At the ML-r2SCAN+rVV10 level, the ML ZrS2/Pd(111) interface shows a unrelaxed work of separation of 1.60 J/m². At the ML-r2SCAN+rVV10 level, the ML MoTe2/AuAl2(111) interface shows a unrelaxed work of separation of 0.63 J/m². At the ML-r2SCAN+rVV10 level, the ML Sb2Te3/Ti(0001) interface shows a unrelaxed work of separation of 4.03 J/m². At the ML-r2SCAN+rVV10 level, the ML Bi2Te3/NbN(100) interface shows a unrelaxed work of separation of 1.02 J/m². According to ML-r2SCAN+rVV10, the ML HfSe2/VS2 interface has a unrelaxed work of separation of 0.27 J/m². According to ML-r2SCAN+rVV10, the ML SnSe/Os(10-10) interface has a unrelaxed work of separation of 3.29 J/m². At the ML-r2SCAN+rVV10 level, the ML GaTe/VS2 interface shows a unrelaxed work of separation of 0.27 J/m². According to ML-r2SCAN+rVV10, the ML ZrNCl/TaN(110) interface has a unrelaxed work of separation of 1.57 J/m². According to ML-r2SCAN+rVV10, the ML WSe2/Au(100) interface has a unrelaxed work of separation of 0.70 J/m². According to ML-r2SCAN+rVV10, the ML WSi2N4/Pb(111) interface has a unrelaxed work of separation of 0.31 J/m². At the ML-r2SCAN+rVV10 level, the ML PbI2/Pd(110) interface shows a unrelaxed work of separation of 1.54 J/m². According to ML-r2SCAN+rVV10, monolayer TiS3 on HfSiS has a unrelaxed work of separation of 0.33 J/m². According to ML-r2SCAN+rVV10, the ML WSSe (S side down)/NiSi2(110) interface has a unrelaxed work of separation of 0.36 J/m². According to ML-r2SCAN+rVV10, the ML BiOBr/Ti3C2Cl2 interface has a unrelaxed work of separation of 0.22 J/m². At the ML-r2SCAN+rVV10 level, the ML h-BN/Ir(111) interface shows a unrelaxed work of separation of 0.44 J/m². According to ML-r2SCAN+rVV10, monolayer WSSe (Se side down) on TaN(100) has a unrelaxed work of separation of 1.01 J/m². According to ML-r2SCAN+rVV10, monolayer WSi2N4 on TiC(100) has a unrelaxed work of separation of 0.40 J/m². According to ML-r2SCAN+rVV10, the ML SnO/CoSi2(111) interface has a unrelaxed work of separation of 1.21 J/m². At the ML-r2SCAN+rVV10 level, the ML WSe2/CoSi2(111) interface shows a unrelaxed work of separation of 0.38 J/m². According to ML-r2SCAN+rVV10, the ML HfSe2/TaS2 interface has a unrelaxed work of separation of 0.26 J/m². According to ML-r2SCAN+rVV10, monolayer GeS on NiSi2(111) has a unrelaxed work of separation of 1.08 J/m². According to ML-r2SCAN+rVV10, monolayer GeSe on Pt(100) has a unrelaxed work of separation of 3.01 J/m². At the ML-r2SCAN+rVV10 level, monolayer SnSe2 on RuO2(110) shows a unrelaxed work of separation of 0.38 J/m². At the ML-r2SCAN+rVV10 level, the ML Sb2Te3/Bi(01-12) interface shows a unrelaxed work of separation of 0.36 J/m². According to ML-r2SCAN+rVV10, monolayer WSSe (S side down) on TiTe2 has a unrelaxed work of separation of 0.27 J/m². According to ML-r2SCAN+rVV10, the ML PtTe2/Rh(110) interface has a unrelaxed work of separation of 2.33 J/m². At the ML-r2SCAN+rVV10 level, monolayer MoSe2 on WSi2(110) shows a unrelaxed work of separation of 0.84 J/m². At the ML-r2SCAN+rVV10 level, monolayer MoTe2 on ZrN(100) shows a unrelaxed work of separation of 1.23 J/m². According to ML-r2SCAN+rVV10, the ML PtTe2/TiTe2 interface has a unrelaxed work of separation of 0.28 J/m². At the ML-r2SCAN+rVV10 level, monolayer α-In2Se3 (octahedral In down) on Cu(100) shows a unrelaxed work of separation of 1.58 J/m². According to ML-r2SCAN+rVV10, the ML ZrNCl/Pd(110) interface has a unrelaxed work of separation of 0.65 J/m². According to ML-r2SCAN+rVV10, the ML MoSe2/TaN(100) interface has a unrelaxed work of separation of 1.36 J/m².